# Surrogate-model predictions for known or invented materials (not simulated directly)

Crystal, Functional, Remark, ΦBn [eV]
single-layer WSSe (Se side down) on a Pd (110) electrode, ML-r2SCAN+rVV10 with HSE06 band edges, this method failed a lab check, 1.2
single-layer Bi₂Se₃ on a Pd (110) electrode, ML-r2SCAN+rVV10 with HSE06 band edges, this method failed a lab check, -0.4
single-layer PtS₂ on an Ir (111) electrode, ML-r2SCAN+rVV10 with HSE06 band edges, this method failed a lab check, 1.3
single-layer SnSe on a VSe₂ electrode, ML-r2SCAN+rVV10 with HSE06 band edges, this method failed a lab check, 1.5
single-layer phosphorene on a Sn (101) electrode, ML-r2SCAN+rVV10 with HSE06 band edges, this method failed a lab check, 0.5
monolayer GeS on Zr(0001), ML-r2SCAN+rVV10 with HSE06 band edges, this method failed a lab check, 1.3
single-layer MoSi₂N₄ on a PdTe₂ electrode, ML-r2SCAN+rVV10 with HSE06 band edges, this method failed a lab check, 1.1
monolayer GaSe on Sb(0001), ML-r2SCAN+rVV10 with HSE06 band edges, this method failed a lab check, 0.8
single-layer InSe on a W (110) electrode, ML-r2SCAN+rVV10 with HSE06 band edges, this method failed a lab check, 1.1
single-layer MoTe₂ on a Ti₃C₂Cl₂ electrode, ML-r2SCAN+rVV10 with HSE06 band edges, this method failed a lab check, 0.9
monolayer SnO on Ir(100), ML-r2SCAN+rVV10 with HSE06 band edges, this method failed a lab check, 2.1
monolayer WSSe (Se side down) on RuAl(110), ML-r2SCAN+rVV10 with HSE06 band edges, this method failed a lab check, 1.0
monolayer antimonene on Os(10-10), ML-r2SCAN+rVV10 with HSE06 band edges, this method failed a lab check, 1.0
single-layer WSSe (S side down) on a NbSe₂ electrode, ML-r2SCAN+rVV10 with HSE06 band edges, this method failed a lab check, 1.5
single-layer MoSSe (S side down) on an Au (111) electrode, ML-r2SCAN+rVV10 with HSE06 band edges, this method failed a lab check, 0.4
single-layer PdSe₂ on a Cu₃Au (111) electrode, ML-r2SCAN+rVV10 with HSE06 band edges, this method failed a lab check, 0.9